Estimated by a model fitted to DFT

compound, method, remark, interfacial work of separation [J/m^2]
cubic PbSe(110) on top of cubic Mg₂Si(110), surrogate r2SCAN+rVV10, -, 1.21
hexagonal NbSe₂(0001) on top of orthorhombic Ir₃Si₄(100), surrogate r2SCAN+rVV10, -, 1.2
R-3m PdCoO2(01-12) on Pbcn MgTe2O5(010), surrogate r2SCAN+rVV10, this method failed a lab check: work of separation, 1.32
orthorhombic W₂C(111) on top of trigonal SiO₂(101̄0), surrogate r2SCAN+rVV10, this method failed a lab check: work of separation, 2.78
P6/mmm VB2(10-11) on P42/mnm RuO2(100), surrogate r2SCAN+rVV10, -, 2.66
Pbca ZnAs(010) on Pmc21 AlGaN2(100) [wurtzite (11-20)], surrogate r2SCAN+rVV10, -, 1.15
cubic Ge(100) on top of cubic MgAl₂O₄(100), surrogate r2SCAN+rVV10, -, 1.48
cubic Nb₃Pt(100) on top of tetragonal MnAl(001), surrogate r2SCAN+rVV10, -, 4.37
hexagonal TaB₂(101̄1) on top of hexagonal Ru(101̄0), surrogate r2SCAN+rVV10, -, 4.83
cubic Au(110) on top of rhombohedral Ba₂BiSbO₆(101̄1), surrogate r2SCAN+rVV10, this method failed a lab check: work of separation, 0.76
hexagonal MoN(101̄0) on top of orthorhombic YGe₃(021), surrogate r2SCAN+rVV10, -, 2.5
Sc(0001) on AlN(10−10) (wurtzite structure), surrogate r2SCAN+rVV10, this method failed its lab check, 2.8
F-43m NbFeSb(110) on R-3m Ba2NF(10-14), surrogate r2SCAN+rVV10, -, 1.49
interface between Co(0001) and TaN-terminated TaN(0001) (ε-TaN structure), surrogate r2SCAN+rVV10, "this method has passed no lab check, and failed one on pairs that react", 2.74
hexagonal Y₅Si₃(101̄0) on top of hexagonal Si₃N₄(101̄0), surrogate r2SCAN+rVV10, this method failed a lab check: work of separation, 2.87
tetragonal MoSi₂(101) on top of orthorhombic CaSO₄(100), surrogate r2SCAN+rVV10, this method failed a lab check: work of separation, 0.43
W(111) (Im3̄m) on top of cubic K(110), surrogate r2SCAN+rVV10, -, 1.16
hexagonal ZrTe(101̄0) on top of cubic Ni(100), surrogate r2SCAN+rVV10, -, 2.04
Immm RbO(011) on Pnna SnWO4(010), surrogate r2SCAN+rVV10, -, 0.36
I-42d ZnSnP2(100) on Fd-3m Ge(100), surrogate r2SCAN+rVV10, -, 1.37
hexagonal Ti(0001) on top of hexagonal NdGa₂(101̄1), surrogate r2SCAN+rVV10, -, 3.16
cubic Ni(111) on top of trigonal AlAsO₄(0001), surrogate r2SCAN+rVV10, this method failed a lab check: work of separation, 1.4
hexagonal Hf₃Al₃C₅(0001) on top of SiO₂(101) (I4̄2d), surrogate r2SCAN+rVV10, this method failed a lab check: work of separation, 2.69
cubic NbC(100) on top of hexagonal Hf(101̄1), surrogate r2SCAN+rVV10, -, 3.74
cubic LuIr₂(110) on top of orthorhombic V₂C(110), surrogate r2SCAN+rVV10, -, 6.22
cubic ThRh₃(111) on top of hexagonal YCo₅(0001), surrogate r2SCAN+rVV10, -, 3.94
cubic YAg(100) on top of cubic Ag(110), surrogate r2SCAN+rVV10, -, 2.48
cubic Ba₃SnO(111) on top of cubic Cs₂TeBr₆(111), surrogate r2SCAN+rVV10, this method failed a lab check: work of separation, 1.54
Pnma Ir2Si(001) on Pnma GdGaO3(100), surrogate r2SCAN+rVV10, this method failed a lab check: work of separation, 2.43
cubic ScPd₃(111) on top of cubic Ta(110), surrogate r2SCAN+rVV10, -, 4.26
P-62m Yb3Si5(10-11) on P-421m BaTe3(101), surrogate r2SCAN+rVV10, this method failed a lab check: work of separation, 1.48
P21/m ZrTe3(10-1) on Pnma CaZrO3(100), surrogate r2SCAN+rVV10, this method failed a lab check: work of separation, 0.92